Rough figures, taken from calculations and perturbed at random

* beta-Ga2O3 (C2/m), Fe on Ga's site next to N on O's site: approximate HSE06 binding energy (positive if they attract) (Fe_Ga(0) + N_O(-1) → Fe_Ga–N_O(-1)) 0.22 eV
* HfZrO4 (Pc), Ga on Hf's site next to W on Hf's site, an ordered alloy: approximate HSE06 (remark: a level of Ga_Hf–W_Hf may be missing) binding energy (positive if they attract) (Ga_Hf(-1) + W_Hf(+2) → Ga_Hf–W_Hf(+1)) 0.68 eV
* sapphire (alumina), Hf incorporated on the Al sublattice next to Zn incorporated on the Al sublattice (Hf_Al–Zn_Al): approximate HSE06 binding energy (positive if they attract) (Hf_Al(+1) + Zn_Al(+1) → Hf_Al–Zn_Al(+2)) 0.07 eV
* α-quartz silica, B incorporated on the Si sublattice next to interstitial H (B_Si–H_i): approximate HSE06 (remark: B_Si–H_i(-2) is lower with its parts further apart; the host may rearrange around B_Si–H_i(-2)) binding energy (positive if they attract) (B_Si(-1) + H_i(-1) → B_Si–H_i(-2)) -1.25 eV
* ferroelectric orthorhombic hafnium oxide, Sr incorporated on the Hf sublattice next to the O vacancy (Sr_Hf–V_O): approximate HSE06 binding energy (positive if they attract) (between neutral defects) 7.38 eV
* 4H-silicon carbide, Mg incorporated on the Si sublattice next to the Si vacancy (Mg_Si–V_Si): approximate HSE06 (remark: Mg_Si–v_Si(-3) can rearrange into a lower defect; Mg_Si–v_Si(-4) may not be converged; Mg_Si–v_Si can rearrange into a lower defect) transition level above valence band (-3/-4) 3.33 eV
* aluminum nitride (AlN) (P63mc, No. 186), P hopping between interstitial positions, wurtzite, q = -1: approximate r²SCAN migration barrier (in all three dimensions) 1.14 eV
* monoclinic zirconia (P21/c, No. 14), O vacancy (V_O): approximate HSE06 transition level above valence band (+1/0) 4.07 eV
* gallium nitride (GaN) (P63mc, No. 186), As hopping between interstitial positions, wurtzite, q = -1: approximate r²SCAN (remark: In r2SCAN a form with the displaced host atom further from the guest, or the host further rearranged, lies up to 0.3 eV below the lowest compact form) migration barrier (within the (0 0 1) plane) 1.39 eV
* magnesium oxide (MgO) (Fm-3m, No. 225), Br hopping between interstitial positions, rock-salt, q = -1: approximate HSE06 migration barrier (in all three dimensions) 1.61 eV
* cubic indium oxide, Mo incorporated on the In sublattice next to Sn incorporated on the In sublattice (Mo_In–Sn_In): approximate HSE06 transition level above valence band (+3/+2) 2.15 eV
* GeO2 (P3121), Ta migration by the interstitial mechanism, α-quartz, charge +5: approximate HSE06 (remark: r2SCAN's barrier changed by +0.38 eV from the smaller supercell to the larger, so it may not be converged in the cell's size) migration barrier (in all three dimensions) 1.88 eV
* zinc-blende GaAs (F-43m), Sn on Ga's site next to a vacancy of As: approximate HSE06 (remark: Sn_Ga–v_As(-1) can rearrange into a lower defect; Sn_Ga–v_As can rearrange into a lower defect; v_As can rearrange into a lower defect) binding energy (positive if they attract) (Sn_Ga(+1) + v_As(-1) + e⁻ → Sn_Ga–v_As(-1)) 1.42 eV
* silicon nitride (Si3N4) (P63/m, No. 176), Sn hopping between interstitial positions, β-phase, q = +2: approximate r²SCAN migration barrier (along [0 0 1]) 0.31 eV
* Si2N2O (Cmc21), N on O's site next to interstitial H: approximate HSE06 binding energy (positive if they attract) (N_O(-1) + H_i(+1) → N_O–H_i(0)) 2.56 eV
* ZnO (P63mc), Mn migration by the interstitial mechanism, wurtzite, charge +2, unpaired electrons: 5: approximate r²SCAN migration barrier (in all three dimensions) 0.71 eV
* molybdenite (molybdenum disulfide) (P63/mmc, No. 194), N incorporated on the S sublattice next to Re incorporated on the Mo sublattice (N_S–Re_Mo): approximate HSE06 (remark: the donor level of Re_Mo is probably too deep) binding energy (positive if they attract) (between neutral defects) 0.88 eV
* IGZO (InGaZnO4) (P2/m, No. 10), Hf incorporated on the In sublattice next to the Ga vacancy (Hf_In–V_Ga), ordered alloy: approximate HSE06 (remark: Hf_In–v_Ga(+2) can rearrange into a lower defect; the host may rearrange around Hf_In–v_Ga(+2); Hf_In–v_Ga can rearrange into a lower defect; the host may rearrange around v_Ga(0); v_Ga can rearrange into a lower defect) binding energy (positive if they attract) (Hf_In(+1) + v_Ga(0) + h⁺ → Hf_In–v_Ga(+2)) 0.79 eV